ZrGa$_{2}$ on Ge(110) | ML-r²SCAN with HSE06 band edges (remark: this method failed a lab check) | electron barrier: 0.43 eV
RuO$_{2}$ on β-Ga$_{2}$O$_{3}$(-201) | ML-r²SCAN with HSE06 band edges (remark: this method failed a lab check) | electron barrier: 1.61 eV
VPt$_{2}$ on 3C-SiC(110) | ML-r²SCAN with HSE06 band edges (remark: this method failed a lab check) | electron barrier: 0.68 eV
GdB$_{6}$ on 3C-SiC(110) | ML-r²SCAN with HSE06 band edges (remark: this method failed a lab check; 4f levels left out) | electron barrier: 0.63 eV
Zr$_{5}$Te$_{4}$ on SiGe(100) | ML-r²SCAN with HSE06 band edges (remark: this method failed a lab check) | electron barrier: 0.61 eV
VPd$_{2}$ on 4H-SiC(000-1) | ML-r²SCAN with HSE06 band edges (remark: this method failed a lab check) | electron barrier: 1.17 eV
TiCr$_{2}$ on Ge(100) | ML-r²SCAN with HSE06 band edges (remark: this method failed a lab check) | electron barrier: 0.50 eV
ScPt$_{3}$ on diamond(110) | ML-r²SCAN with HSE06 band edges (remark: this method failed a lab check) | electron barrier: 4.22 eV
HfN on InAs(100) | ML-r²SCAN with HSE06 band edges (remark: this method failed a lab check) | electron barrier: -0.41 eV
Er$_{2}$Pt on GaAs(100) | ML-r²SCAN with HSE06 band edges (remark: this method failed a lab check; 4f levels left out) | electron barrier: 0.24 eV
TiZn$_{3}$ on AlN(10-10) | ML-r²SCAN with HSE06 band edges (remark: this method failed a lab check) | electron barrier: 2.46 eV
HfAl$_{3}$ on β-Ga$_{2}$O$_{3}$(100) | ML-r²SCAN with HSE06 band edges (remark: this method failed a lab check) | electron barrier: 0.00 eV